Estimates, from a fitted model

ML-estimated maximum zone-centre phonon frequency [cm⁻¹]:
Ag3BrSe: 197
As2Ni3S8 [#164]: 458
La5Li3O29Pt2W6: 921
Ag3In3NiS7: 348
BrCu3S3Te: 338
CeClS: 278
Be4O7Se: 1127
P2O2.76Ni0.24: 1195
MnBeF6: 758
CaO5Rh2: 655
CKOP: 1940
indium arsenate (InAsO4): 960
EuLaO9S2: 1207
B7Pr2Sb3: 970
LiTi2Ga5O12: 862
Ge3KNbO12W: 1042
As2H2NiO9Si: 1877
PrSnCl: 211
Co2H3NaO10W2: 1948
DySbO4: 771
HNaO3Pb: 1458
AuN2Na: 1331
Ca3Fe2O6: 673
Fe4O3: 551
Y0.85Tm0.15H1.92: 1192
ZnCrInS4: 383
AlHBr2: 1458
Ba3Hf2S7: 388
Cu3In2Mo2Na2O13: 887
SiZr0.99N0.01: 421
CdISe2 [#14]: 222
Li5Na3O: 386